Task: estimate the ML model of a dielectric-dependent hybrid+SOC result for the interface of BiScO<sub>3</sub> with NaTaO<sub>3</sub>, (001) orientation, at the in-plane lattice constant of AgNbO<sub>3</sub> (remark: this method failed a lab check).
Answer: conduction band discontinuity ΔE<sub>c</sub> (positive if higher in NaTaO<sub>3</sub>) -0.3 eV

Q: What does an ML model of a dielectric-dependent hybrid+SOC give for the interface of BiSc<sub>0.25</sub>Al<sub>0.75</sub>O<sub>3</sub> with Na<sub>0.5</sub>K<sub>0.5</sub>NbO<sub>3</sub>, (001) orientation, at the in-plane lattice constant of YScO<sub>3</sub> (remark: this method failed a lab check)?
A: The conduction band discontinuity ΔE<sub>c</sub> (positive if higher in K<sub>0.5</sub>Na<sub>0.5</sub>NbO<sub>3</sub>) is -0.6 eV.

Q: What does an ML model of a dielectric-dependent hybrid+SOC give for NaSbO3/NaTa0.25Sb0.75O3 on SrSn0.25Ti0.75O3(001) (remark: this method failed a lab check)?
A: The conduction band discontinuity ΔE<sub>c</sub> (positive if higher in NaTa<sub>0.25</sub>Sb<sub>0.75</sub>O<sub>3</sub>) is 1.0 eV.

Task: estimate the ML model of a dielectric-dependent hybrid+SOC result for PbHfO3/NaSbO3 on SrTiO3(001) (remark: this method failed a lab check).
Answer: conduction band discontinuity ΔE<sub>c</sub> (positive if higher in NaSbO<sub>3</sub>) -1.5 eV

Q: What does an ML model of a dielectric-dependent hybrid+SOC give for the interface of β-In<sub>2</sub>O<sub>3</sub> with β-AlGa<sub>0.75</sub>In<sub>0.25</sub>O<sub>3</sub>, (010) orientation, at the in-plane lattice constant of β-Ga<sub>2</sub>O<sub>3</sub> (remark: this method failed a lab check)?
A: The conduction band discontinuity ΔE<sub>c</sub> (positive if higher in β-AlIn<sub>0.25</sub>Ga<sub>0.75</sub>O<sub>3</sub>) is 2.1 eV.

Q: What does an ML model of a dielectric-dependent hybrid+SOC give for the interface of PbZrO<sub>3</sub> with Ba<sub>0.5</sub>Sr<sub>0.5</sub>Zr<sub>0.25</sub>Sn<sub>0.75</sub>O<sub>3</sub>, (001) orientation, at the in-plane lattice constant of KTa<sub>0.5</sub>Sb<sub>0.5</sub>O<sub>3</sub> (remark: this method failed a lab check)?
A: The conduction band discontinuity ΔE<sub>c</sub> (positive if higher in Ba<sub>0.5</sub>Sr<sub>0.5</sub>Zr<sub>0.25</sub>Sn<sub>0.75</sub>O<sub>3</sub>) is 0.6 eV.

Task: estimate the ML model of a dielectric-dependent hybrid+SOC result for PbTiO3/LaAlO3 on Ca0.5Pb0.5Zr0.5Ge0.5O3(001) (remark: this method failed a lab check).
Answer: conduction band discontinuity ΔE<sub>c</sub> (positive if higher in LaAlO<sub>3</sub>) 1.9 eV

Q: What does an ML model of a dielectric-dependent hybrid+SOC give for the interface of KNbO<sub>3</sub> with LaSc<sub>0.5</sub>Al<sub>0.5</sub>O<sub>3</sub>, (001) orientation, at the in-plane lattice constant of LaGa<sub>0.25</sub>Sc<sub>0.75</sub>O<sub>3</sub> (remark: this method failed a lab check)?
A: The conduction band discontinuity ΔE<sub>c</sub> (positive if higher in LaAl<sub>0.5</sub>Sc<sub>0.5</sub>O<sub>3</sub>) is 3.3 eV.

Q: What does an ML model of a dielectric-dependent hybrid+SOC give for the interface of CaGe<sub>0.25</sub>Ti<sub>0.75</sub>O<sub>3</sub> with Pb<sub>0.5</sub>Ba<sub>0.5</sub>TiO<sub>3</sub>, (001) orientation, at the in-plane lattice constant of Ba<sub>0.5</sub>Pb<sub>0.5</sub>TiO<sub>3</sub> (remark: this method failed a lab check)?
A: The conduction band discontinuity ΔE<sub>c</sub> (positive if higher in Ba<sub>0.5</sub>Pb<sub>0.5</sub>TiO<sub>3</sub>) is -0.4 eV.

Q: What does an ML model of a dielectric-dependent hybrid+SOC give for the interface of β-AlGa<sub>0.75</sub>In<sub>0.25</sub>O<sub>3</sub> with β-Ga<sub>2</sub>O<sub>3</sub>, (−201) orientation, at the in-plane lattice constant of β-Ga<sub>2</sub>O<sub>3</sub> (remark: this method failed a lab check)?
A: The conduction band discontinuity ΔE<sub>c</sub> (positive if higher in β-Ga<sub>2</sub>O<sub>3</sub>) is -0.6 eV.

Q: What does an ML model of a dielectric-dependent hybrid+SOC give for the interface of KSb<sub>0.75</sub>Nb<sub>0.25</sub>O<sub>3</sub> with AgTaO<sub>3</sub>, (001) orientation, at the in-plane lattice constant of PbZr<sub>0.25</sub>Sn<sub>0.75</sub>O<sub>3</sub> (remark: this method failed a lab check)?
A: The conduction band discontinuity ΔE<sub>c</sub> (positive if higher in AgTaO<sub>3</sub>) is 1.4 eV.

Task: estimate the ML model of a dielectric-dependent hybrid+SOC result for the interface of PbSn<sub>0.25</sub>Hf<sub>0.75</sub>O<sub>3</sub> with KTaO<sub>3</sub>, (001) orientation, at the in-plane lattice constant of PbHfO<sub>3</sub> (remark: this method failed a lab check).
Answer: conduction band discontinuity ΔE<sub>c</sub> (positive if higher in KTaO<sub>3</sub>) -0.6 eV

Q: What does an ML model of a dielectric-dependent hybrid+SOC give for the interface of NaNbO<sub>3</sub> with NaSb<sub>0.5</sub>Ta<sub>0.5</sub>O<sub>3</sub>, (001) orientation, at the in-plane lattice constant of LaGaO<sub>3</sub> (remark: this method failed a lab check)?
A: The conduction band discontinuity ΔE<sub>c</sub> (positive if higher in NaTa<sub>0.5</sub>Sb<sub>0.5</sub>O<sub>3</sub>) is 1.3 eV.

Q: What does an ML model of a dielectric-dependent hybrid+SOC give for CaSnO3/Sr0.5Pb0.5TiO3 on KTaO3(001) (remark: this method failed a lab check)?
A: The conduction band discontinuity ΔE<sub>c</sub> (positive if higher in Sr<sub>0.5</sub>Pb<sub>0.5</sub>TiO<sub>3</sub>) is -0.5 eV.

Task: estimate the ML model of a dielectric-dependent hybrid+SOC result for β-In0.25Ga1.75O3/β-Al1.25In0.5Ga0.25O3 on β-Al0.75In0.25GaO3(010) (remark: this method failed a lab check).
Answer: conduction band discontinuity ΔE<sub>c</sub> (positive if higher in β-Al<sub>1.25</sub>In<sub>0.5</sub>Ga<sub>0.25</sub>O<sub>3</sub>) 0.6 eV

Task: estimate the ML model of a dielectric-dependent hybrid+SOC result for the interface of Sr<sub>0.5</sub>Ba<sub>0.5</sub>TiO<sub>3</sub> with PbTiO<sub>3</sub>, (001) orientation, at the in-plane lattice constant of K<sub>0.5</sub>Ag<sub>0.5</sub>NbO<sub>3</sub> (remark: this method failed a lab check).
Answer: conduction band discontinuity ΔE<sub>c</sub> (positive if higher in PbTiO<sub>3</sub>) 0.0 eV

Q: What does an ML model of a dielectric-dependent hybrid+SOC give for the interface of PbTiO<sub>3</sub> with LaScO<sub>3</sub>, (001) orientation, at the in-plane lattice constant of BaTiO<sub>3</sub> (remark: this method failed a lab check)?
A: The conduction band discontinuity ΔE<sub>c</sub> (positive if higher in LaScO<sub>3</sub>) is 2.8 eV.

Task: estimate the ML model of a dielectric-dependent hybrid+SOC result for the interface of KNbO<sub>3</sub> with Ba<sub>0.5</sub>Sr<sub>0.5</sub>Zr<sub>0.25</sub>Sn<sub>0.75</sub>O<sub>3</sub>, (001) orientation, at the in-plane lattice constant of BaSn<sub>0.25</sub>Ti<sub>0.75</sub>O<sub>3</sub> (remark: this method failed a lab check).
Answer: conduction band discontinuity ΔE<sub>c</sub> (positive if higher in Ba<sub>0.5</sub>Sr<sub>0.5</sub>Zr<sub>0.25</sub>Sn<sub>0.75</sub>O<sub>3</sub>) 1.8 eV

Q: What does an ML model of a dielectric-dependent hybrid+SOC give for the interface of Pb<sub>0.5</sub>Sr<sub>0.5</sub>TiO<sub>3</sub> with SrGe<sub>0.5</sub>Sn<sub>0.5</sub>O<sub>3</sub>, (001) orientation, at the in-plane lattice constant of SrTiO<sub>3</sub> (remark: this method failed a lab check)?
A: The conduction band discontinuity ΔE<sub>c</sub> (positive if higher in SrSn<sub>0.5</sub>Ge<sub>0.5</sub>O<sub>3</sub>) is -0.5 eV.

Q: What does an ML model of a dielectric-dependent hybrid+SOC give for the interface of β-Al<sub>0.25</sub>In<sub>0.25</sub>Ga<sub>1.5</sub>O<sub>3</sub> with β-AlYO<sub>3</sub>, (010) orientation, at the in-plane lattice constant of β-Ga<sub>2</sub>O<sub>3</sub> (remark: this method failed a lab check)?
A: The conduction band discontinuity ΔE<sub>c</sub> (positive if higher in β-AlYO<sub>3</sub>) is 2.2 eV.

Q: What does an ML model of a dielectric-dependent hybrid+SOC give for Sr0.5Pb0.5Zr0.75Hf0.25O3/LaAl0.75Lu0.25O3 on AgNbO3(001) (remark: this method failed a lab check)?
A: The conduction band discontinuity ΔE<sub>c</sub> (positive if higher in LaAl<sub>0.75</sub>Lu<sub>0.25</sub>O<sub>3</sub>) is 1.4 eV.

Q: What does an ML model of a dielectric-dependent hybrid+SOC give for the interface of β-Al<sub>0.25</sub>In<sub>0.5</sub>Ga<sub>1.25</sub>O<sub>3</sub> with β-AlGa<sub>0.5</sub>In<sub>0.5</sub>O<sub>3</sub>, (−201) orientation, at the in-plane lattice constant of β-Ga<sub>2</sub>O<sub>3</sub> (remark: this method failed a lab check)?
A: The conduction band discontinuity ΔE<sub>c</sub> (positive if higher in β-AlIn<sub>0.5</sub>Ga<sub>0.5</sub>O<sub>3</sub>) is 0.3 eV.

Task: estimate the ML model of a dielectric-dependent hybrid+SOC result for the interface of PbTi<sub>0.75</sub>Hf<sub>0.25</sub>O<sub>3</sub> with Ca<sub>0.5</sub>Sr<sub>0.5</sub>ZrO<sub>3</sub>, (001) orientation, at the in-plane lattice constant of YLuO<sub>3</sub> (remark: this method failed a lab check).
Answer: conduction band discontinuity ΔE<sub>c</sub> (positive if higher in Sr<sub>0.5</sub>Ca<sub>0.5</sub>ZrO<sub>3</sub>) 2.1 eV

Q: What does an ML model of a dielectric-dependent hybrid+SOC give for the interface of β-Ga<sub>2</sub>O<sub>3</sub> with β-AlGaO<sub>3</sub>, (001) orientation, at the in-plane lattice constant of β-Al<sub>0.25</sub>In<sub>0.25</sub>Ga<sub>1.5</sub>O<sub>3</sub> (remark: this method failed a lab check)?
A: The conduction band discontinuity ΔE<sub>c</sub> (positive if higher in β-AlGaO<sub>3</sub>) is 0.9 eV.